A machine-learned model estimated all of the following values to approximate the stated functional; they are not calculations or measurements. Some random noise has been added.

Result for a substitutional Mg atom at the interface that Si(111) forms with Bi (arsenic type) (remark: an idealized interface), ML-r2SCAN level, interface segregation energy (referenced to the dopant inside the semiconductor, negative if the best interface site attracts it): -1.7 eV.
Modelling the Br-on-O substitution in the first coordination shell of the Pd_Ti substitutional defect in anatase TiO2 with ML-HSE06, one finds that the association energy (energy released on pairing, with all species neutral) is 4.02 eV.
Checked the ML-HSE06 pair binding strength (energy by which the neutral pair lies below its separate neutral constituents) for the 1NN complex of C on the O sublattice with the Cl-on-O substitution in wurtzite BeO and got 5.3 eV.
ML-r2SCAN puts the interfacial work of separation (both surfaces relaxed, impurity retained by the one that binds it more strongly) for the Al(111)/antifluorite-type Li2O(111) interface with C impurities at 3.2e14 cm⁻² (remark: not checked against measurements) at 0.4 J/m2.
The ML-r2SCAN data give the separation energy per unit area (after relaxation, impurity kept on the side that minimizes the energy) for a film of Pd(001) on rutile-type RuO2(110) with an amount of H equivalent to 1/2 ML at the interface (remark: not checked against measurements) as about 1.22 J/m².
